Surrogate-model predictions for possibly hypothetical materials

* Na2MnBr4 (Cmmm): ML-r2SCAN+U and HSE06 ion-clamped dielectric constant 3.0